Estimates, from a fitted model

Moreover, TiPd2 has an ML-estimated melting point T_m of 1958 kelvins.
This thesis concerns CaCd3PBr2Cl3, which has an ML-estimated melting point of 880 K.
Recall that the ML-estimated melting point T_m of Yb3B5O12 is 2025 kelvin.